Properties predicted by machine learning for real and hypothetical materials.

Compound	Symmetry	Method	Highest polar longitudinal frequency [cm-1]
calcium indium telluride CaIn2Te4	No. 125	ML-r²SCAN and r²SCAN+rVV10	197